Machine-learning estimates, not calculations

## hexagonal SrPd5(0001) with a cubic ZrB12(111) overlayer
estimated r2SCAN+rVV10 results
separation work: 4.6 J/m2

## tetragonal InGaSb2(001) [zincblende (100)] with a rutile-type RuO2(100) overlayer
estimated r2SCAN+rVV10 results
remark: this method failed a lab check: work of separation
separation work: 1.2 J/m2

## cubic Rb2Se(111) with a hexagonal Zr(10-11) overlayer
estimated r2SCAN+rVV10 results
remark: this method failed a lab check: work of separation
separation work: 0.6 J/m2

## rhombohedral LiRhO2(0001) with a hcp Er(10-10) overlayer
estimated r2SCAN+rVV10 results
remark: this method failed a lab check: work of separation
separation work: 3 J/m2

## rhombohedral BiI3(01-12) with a rhombohedral BiAlO3(11-20) overlayer
estimated r2SCAN+rVV10 results
separation work: 0.6 J/m2

## P-4m2 AlInP2(112) [zincblende (110)] on P4/nmm BaHI(001)
estimated r2SCAN+rVV10 results
separation work: 0.2 J/m2

## Pnma Ni2Si(001) on Pm-3n Nb3Ge(110)
estimated r2SCAN+rVV10 results
separation work: 4.5 J/m2

## rhombohedral SbI3(10-11) with a hexagonal PtSb(10-11) overlayer
estimated r2SCAN+rVV10 results
remark: this method failed a lab check: work of separation
separation work: 0.9 J/m2

## orthorhombic AlInN2(010) [wurtzite (10-10)] with a tetragonal WSi2(001) overlayer
estimated r2SCAN+rVV10 results
remark: this method failed a lab check: work of separation
separation work: 3 J/m2

## Cu(111)/FeB-type TiSi(210)
estimated r2SCAN+rVV10 results
remark: this method has passed no lab check, and failed one on pairs that react
ideal work of separation (W_sep): 2.9 J/m2

## tetragonal LaOF(100) with a δ-TaNi3(010) overlayer
estimated r2SCAN+rVV10 results
remark: this method failed a lab check: work of separation
separation work: 2 J/m2

## Fm-3m SnTe(100) on I-4 ZnIn2Te4(001)
estimated r2SCAN+rVV10 results
separation work: 0.6 J/m2

## rhombohedral RbNdS2(0001) with a CrSi2-type NbGe2(0001) overlayer
estimated r2SCAN+rVV10 results
remark: this method failed a lab check: work of separation
separation work: 0.3 J/m2

## half-Heusler TaRuSb(110) with a cubic Ir(111) overlayer
estimated r2SCAN+rVV10 results
remark: this method failed a lab check: work of separation
separation work: 4.4 J/m2

## Pd(111)/rock salt-type NaF(110)
estimated r2SCAN+rVV10 results
remark: this method failed a lab check: a work of adhesion's change between two substrates
ideal work of separation (W_sep): 0.6 J/m2

## cubic ZnTe(110) with a cubic LaPt2(110) overlayer
estimated r2SCAN+rVV10 results
remark: this method failed a lab check: work of separation
separation work: 1.4 J/m2

## Pb(001)/C40-type NbSi2(11−21)
estimated r2SCAN+rVV10 results
remark: this method has passed no lab check, and failed one on pairs that react
ideal work of separation (W_sep): 1.4 J/m2

## B2 SmRh(111) with a hexagonal Ti2GaC(0001) overlayer
estimated r2SCAN+rVV10 results
separation work: 3.8 J/m2

## cubic ScPtSb(100) with a Cu3Au-type NbIr3(100) overlayer
estimated r2SCAN+rVV10 results
remark: this method failed a lab check: work of separation
separation work: 3.2 J/m2

## cubic Laves phase LuIr2(110) with a cubic TiRu(110) overlayer
estimated r2SCAN+rVV10 results
separation work: 4.9 J/m2

## cubic TiRu(100) with a cubic ScSe(100) overlayer
estimated r2SCAN+rVV10 results
separation work: 2.6 J/m2

## P63/mmc PtSb(10-10) on P63/mmc MoTe2(0001)
estimated r2SCAN+rVV10 results
remark: this method failed a lab check: work of separation
separation work: 0.3 J/m2

## Im-3m Fe(110) on F-43m CdSe(110)
estimated r2SCAN+rVV10 results
remark: this method failed a lab check: work of separation
separation work: 1.7 J/m2

## cubic La(111) with an orthorhombic Cu3Sn(021) overlayer
estimated r2SCAN+rVV10 results
separation work: 2.4 J/m2